{"formula": "Ni(VO)2(PO4)2·4H2O", "sg": "I4/m, No. 87", "xc": "ML-r²SCAN+U and HSE06", "static dielectric constant ε_0": 6.51}
{"formula": "IrSiAsP", "sg": "P2_1, No. 4", "xc": "ML-DFT-r2SCAN", "static dielectric constant ε_0": 20.4}
{"formula": "BaRa2TiAl2Ga2O11", "sg": "C2/m, No. 12", "xc": "ML-DFT-r2SCAN", "static dielectric constant ε_0": 15.1}
{"formula": "CsRbTe", "sg": "P-62m, No. 189", "xc": "ML-HSEsol", "static dielectric constant ε_0": 7.8}
{"formula": "Ni(HBaO3)2·4H2O", "sg": "C2/c, No. 15", "xc": "ML-r²SCAN+U+rVV10 and HSE06", "static dielectric constant ε_0": 8.2}
{"formula": "CdAlTeSe", "sg": "R3m, No. 160", "xc": "ML-HSEsol", "static dielectric constant ε_0": 8.8}
{"formula": "ScTi6SbO16", "sg": "P2, No. 3", "xc": "ML-r²SCAN+U, with HSE06's ε∞", "static dielectric constant ε_0": 45.8}
{"formula": "AlV2GaO8", "sg": "P1, No. 1", "xc": "ML-DFT-r2SCAN", "static dielectric constant ε_0": 11.0}
{"formula": "aluminium tantalate", "sg": "Cmmm, No. 65", "xc": "ML-r²SCAN+U and HSE06", "static dielectric constant ε_0": 35.0}
{"formula": "Tl3AlCl6", "sg": "Cmc2_1, No. 36", "xc": "ML-r²SCAN and r²SCAN+rVV10", "static dielectric constant ε_0": 12.3}
{"formula": "SnIrTe", "sg": "P2_1/c, No. 14", "xc": "ML-DFT-r2SCAN", "static dielectric constant ε_0": 27.2}
{"formula": "Zn32S31", "sg": "P-43m, No. 215", "xc": "ML-DFT-HSE06", "static dielectric constant ε_0": 8.7}
{"formula": "Sr5ZnNb36O96", "sg": "Pm, No. 6", "xc": "ML-DFT-r2SCAN", "static dielectric constant ε_0": 44.3}
{"formula": "CdAgF6", "sg": "P-1", "xc": "ML-r²SCAN and HSE06", "static dielectric constant ε_0": 6.8}
{"formula": "LaGdO3", "sg": "P-421m", "xc": "ML-DFT-r2SCAN", "static dielectric constant ε_0": 23.9}
{"formula": "Rb2AgTaS4", "sg": "Fddd, No. 70", "xc": "ML-r²SCAN and r²SCAN+rVV10", "static dielectric constant ε_0": 6.6}
{"formula": "MgSn2O3", "sg": "Pnma", "xc": "ML-r²SCAN and r²SCAN+rVV10", "static dielectric constant ε_0": 15.5}
{"formula": "AgCdAlTe3", "sg": "Cc", "xc": "ML-r²SCANh", "static dielectric constant ε_0": 9.6}
{"formula": "Y4USi2O9F6", "sg": "Cmcm, No. 63", "xc": "ML-DFT-r2SCAN", "static dielectric constant ε_0": 11.3}
{"formula": "Fe7Cu2Sb3Te3S4", "sg": "P1, No. 1", "xc": "ML-r²SCANh", "static dielectric constant ε_0": 18.7}
{"formula": "KCuIn2Te4", "sg": "I-4, No. 82", "xc": "ML-r²SCAN and r²SCAN+rVV10", "static dielectric constant ε_0": 12.1}
{"formula": "Ba2Mn(OH)6", "sg": "P2_1/c, No. 14", "xc": "ML-r²SCAN+U and HSE06", "static dielectric constant ε_0": 14.3}
{"formula": "TeSnO4", "sg": "P2_1/c, No. 14", "xc": "ML-DFT-r2SCAN", "static dielectric constant ε_0": 20.3}
{"formula": "La2SiO4", "sg": "R-3m, No. 166", "xc": "ML-DFT-r2SCAN", "static dielectric constant ε_0": 27.6}
{"formula": "sodium hexafluorostannate", "sg": "P2_1/c, No. 14", "xc": "ML-PBE0", "static dielectric constant ε_0": 5.49}
{"formula": "Y2(GeN2)NCl", "sg": "Cmmm, No. 65", "xc": "ML-DFT-r2SCAN", "static dielectric constant ε_0": 17.9}
{"formula": "Mg2Ge3O8", "sg": "C2/m", "xc": "ML-DFT-r2SCAN", "static dielectric constant ε_0": 9.1}
{"formula": "CrTiVO6", "sg": "P4_2nm, No. 102", "xc": "ML-r²SCAN+U and HSE06", "static dielectric constant ε_0": 91}
{"formula": "KB2ClF9", "sg": "Ima2", "xc": "ML-r²SCAN+rVV10 and HSE06", "static dielectric constant ε_0": 4.44}
{"formula": "Na15PuNp2O18", "sg": "C2/m", "xc": "ML-r²SCAN+U and HSE06", "static dielectric constant ε_0": 9.9}
{"formula": "trithallium lead pentabromide", "sg": "P6_3/mmc, No. 194", "xc": "ML-r²SCAN+U+rVV10 and HSE06", "static dielectric constant ε_0": 20.7}
{"formula": "Ho4In2Ga3SbS13", "sg": "Aea2, No. 41", "xc": "ML-r²SCAN and r²SCAN+rVV10", "static dielectric constant ε_0": 17.7}